Approximate values from a learned model for real and hypothetical materials.

We ran ML-HSE06 with spin–orbit coupling on the interface of AlP$_{0.3125}$As$_{0.6875}$ with Ga$_{0.125}$Al$_{0.875}$As grown on GaAs(001) (remark: this method failed a lab check) and found that its band offset VBM(first layer) − VBM(second layer) is -0.18 eV. We ran ML-HSE06 with spin–orbit coupling on the interface of Cd$_{0.5}$Zn$_{0.5}$Se with AlSb$_{0.5625}$As$_{0.4375}$ grown on InP(001) (remark: this method failed a lab check) and found that its band offset VBM(first layer) − VBM(second layer) is -1.04 eV. We ran ML-HSE06 with spin–orbit coupling on the interface of Ge$_{0.40625}$Si$_{0.59375}$ with Ge$_{0.71875}$Si$_{0.28125}$ grown on Si$_{0.25}$Ge$_{0.75}$(001) (remark: this method failed a lab check) and found that its band offset VBM(first layer) − VBM(second layer) is -0.18 eV. We ran ML-HSE06 with spin–orbit coupling on the interface of Al$_{0.25}$In$_{0.75}$P with Al$_{0.6875}$Ga$_{0.3125}$As$_{0.75}$Sb$_{0.25}$ grown on In$_{0.125}$Al$_{0.875}$As(001) (remark: this method failed a lab check) and found that its band offset VBM(first layer) − VBM(second layer) is -0.59 eV. When In0.25Ga0.75As/Hg0.0625Zn0.9375Se on InP(001) is calculated with ML-HSE06 with spin–orbit coupling (remark: this method failed a lab check), the band offset VBM(first layer) − VBM(second layer) is 0.73 eV. When the interface of In$_{0.375}$Ga$_{0.625}$As$_{0.4375}$P$_{0.5625}$ with Ga$_{0.75}$In$_{0.25}$As grown on In$_{0.125}$Ga$_{0.875}$P(110) is calculated with ML-HSE06 with spin–orbit coupling (remark: this method failed a lab check), the band offset VBM(first layer) − VBM(second layer) is -0.31 eV. When the interface of MgTe$_{0.5625}$S$_{0.4375}$ with Al$_{0.8125}$In$_{0.1875}$Sb grown on GaSb(001) is calculated with ML-HSE06 with spin–orbit coupling (remark: this method failed a lab check), the band offset VBM(first layer) − VBM(second layer) is -1.53 eV. We ran ML-HSE06 with spin–orbit coupling on the interface of Ga$_{0.5}$In$_{0.5}$P with In$_{0.375}$Al$_{0.5625}$Ga$_{0.0625}$As grown on InP(001) (remark: this method failed a lab check) and found that its band offset VBM(first layer) − VBM(second layer) is 0.00 eV. We ran ML-HSE06 with spin–orbit coupling on the interface of In$_{0.0625}$Al$_{0.1875}$Ga$_{0.75}$N with ZnO grown on GaN(10−10) (remark: this method failed a lab check) and found that its band offset VBM(first layer) − VBM(second layer) is -0.13 eV. We ran ML-HSE06 with spin–orbit coupling on the interface of Zn$_{0.6875}$Cd$_{0.3125}$S$_{0.8125}$Te$_{0.1875}$ with AlP grown on InP(001) (remark: this method failed a lab check) and found that its band offset VBM(first layer) − VBM(second layer) is -0.15 eV. We ran ML-HSE06 with spin–orbit coupling on In0.0625Al0.4375Ga0.5N/In0.125Al0.875N on GaN(0001) (remark: this method failed a lab check) and found that its band offset VBM(first layer) − VBM(second layer) is 0.19 eV. When ZnS0.375Se0.1875Te0.4375/In0.25Al0.375Ga0.375As on GaAs(001) is calculated with ML-HSE06 with spin–orbit coupling (remark: this method failed a lab check), the band offset VBM(first layer) − VBM(second layer) is -0.31 eV. When the interface of In$_{0.375}$Ga$_{0.625}$As$_{0.4375}$Sb$_{0.5625}$ with InAs grown on Ge(110) is calculated with ML-HSE06 with spin–orbit coupling (remark: this method failed a lab check), the band offset VBM(first layer) − VBM(second layer) is 0.50 eV. We ran ML-HSE06 with spin–orbit coupling on In0.1875Ga0.8125As/In0.0625Ga0.9375As on In0.125Ga0.875As(001) (remark: this method failed a lab check) and found that its band offset VBM(first layer) − VBM(second layer) is 0.01 eV. When the interface of Ga$_{0.875}$Al$_{0.125}$As with InP grown on GaAs(001) is calculated with ML-HSE06 with spin–orbit coupling (remark: this method failed a lab check), the band offset VBM(first layer) − VBM(second layer) is 0.22 eV. We ran ML-HSE06 with spin–orbit coupling on AlAs0.5625P0.4375/In0.0625Al0.9375As0.125P0.875 on GaP0.5625Sb0.4375(001) (remark: this method failed a lab check) and found that its band offset VBM(first layer) − VBM(second layer) is 0.10 eV. When the interface of GaSb$_{0.9375}$As$_{0.0625}$ with InSb$_{0.125}$As$_{0.875}$ grown on GaSb(001) is calculated with ML-HSE06 with spin–orbit coupling (remark: this method failed a lab check), the band offset VBM(first layer) − VBM(second layer) is 0.41 eV. We ran ML-HSE06 with spin–orbit coupling on the interface of Zn$_{0.6875}$Cd$_{0.3125}$S$_{0.8125}$Te$_{0.1875}$ with Ge grown on InP(110) (remark: this method failed a lab check) and found that its band offset VBM(first layer) − VBM(second layer) is -1.40 eV. When the interface of ZnSe$_{0.5625}$S$_{0.4375}$ with GaP$_{0.6875}$As$_{0.3125}$ grown on GaAs(001) is calculated with ML-HSE06 with spin–orbit coupling (remark: this method failed a lab check), the band offset VBM(first layer) − VBM(second layer) is -0.85 eV. We ran ML-HSE06 with spin–orbit coupling on the interface of ZnSe with Al$_{0.25}$Ga$_{0.75}$As$_{0.625}$P$_{0.375}$ grown on GaAs(001) (remark: this method failed a lab check) and found that its band offset VBM(first layer) − VBM(second layer) is -0.68 eV. We ran ML-HSE06 with spin–orbit coupling on the interface of Al$_{0.4375}$In$_{0.5625}$As with In$_{0.625}$Ga$_{0.375}$As$_{0.4375}$P$_{0.5625}$ grown on GaSb(001) (remark: this method failed a lab check) and found that its band offset VBM(first layer) − VBM(second layer) is -0.12 eV. We ran ML-HSE06 with spin–orbit coupling on the interface of Cd$_{0.6875}$Zn$_{0.3125}$Se with GaSb$_{0.6875}$As$_{0.3125}$ grown on In$_{0.625}$Al$_{0.375}$As(001) (remark: this method failed a lab check) and found that its band offset VBM(first layer) − VBM(second layer) is -1.35 eV. When the interface of GaSb$_{0.75}$As$_{0.25}$ with Al$_{0.5}$In$_{0.5}$As grown on Ge(110) is calculated with ML-HSE06 with spin–orbit coupling (remark: this method failed a lab check), the band offset VBM(first layer) − VBM(second layer) is 1.03 eV. When Zn0.75Mg0.25Se/Zn0.8125Mg0.1875S0.375Se0.625 on Zn0.625Cd0.375Se(001) is calculated with ML-HSE06 with spin–orbit coupling (remark: this method failed a lab check), the band offset VBM(first layer) − VBM(second layer) is 0.03 eV.